Surrogate-model predictions

Compound & Method & Remark & Result \\
\hline
Ni$_3$P(110) (I$\bar{4}$)/PtAs$_2$(110) (Pa$\bar{3}$) & surrogate r²SCAN+rVV10 & this method failed a lab check: work of separation & work of interfacial separation 2.21 J/m^2 \\
R-3m HgIn(01-12) on R3m KBrO3(11-20) & surrogate r²SCAN+rVV10 & this method failed a lab check: work of separation & work of interfacial separation 0.48 J/m^2 \\
WSi$_2$(001) (I4/mmm)/In$_2$O$_3$(100) (Ia$\bar{3}$) & surrogate r²SCAN+rVV10 & this method failed a lab check: work of separation & work of interfacial separation 2.04 J/m^2 \\
Be(0001) (P6$_3$/mmc)/Si(111) (Fd$\bar{3}$m) & surrogate r²SCAN+rVV10 & this method failed a lab check: work of separation & work of interfacial separation 2.44 J/m^2 \\
Na(110) coating on NaTaO$_3$(001) & surrogate r²SCAN+rVV10 & this method failed a lab check: a work of adhesion's change between two substrates & work of separation (WoS) 0.78 J/m^2 \\
CuPd(110) on HfSi(210) (FeB structure) & surrogate r²SCAN+rVV10 & this method has passed no lab check, and failed one on pairs that react & work of separation (WoS) 3.64 J/m^2 \\
Mo$_2$N(001) (I4$_1$/amd)/CaHBr(001) (P4/nmm) & surrogate r²SCAN+rVV10 & this method failed a lab check: work of separation & work of interfacial separation 0.42 J/m^2 \\
TaRu(110) (P4/mmm)/Ta$_3$AlC$_2$(0001) (P6$_3$/mmc) & surrogate r²SCAN+rVV10 & - & work of interfacial separation 5.4 J/m^2 \\
Cu(110) (Fm$\bar{3}$m)/RbErO$_2$(0001) (R$\bar{3}$m) & surrogate r²SCAN+rVV10 & this method failed a lab check: work of separation & work of interfacial separation 0.38 J/m^2 \\
NbPd$_3$(112) (I4/mmm)/BaAg$_2$(011) (Imma) & surrogate r²SCAN+rVV10 & - & work of interfacial separation 2.18 J/m^2 \\
LaRu$_2$(100) (Fd$\bar{3}$m)/LaSn$_3$(100) (Pm$\bar{3}$m) & surrogate r²SCAN+rVV10 & - & work of interfacial separation 2.54 J/m^2 \\
NiAl(110) (Pm$\bar{3}$m)/LaSb(100) (Fm$\bar{3}$m) & surrogate r²SCAN+rVV10 & - & work of interfacial separation 1.51 J/m^2 \\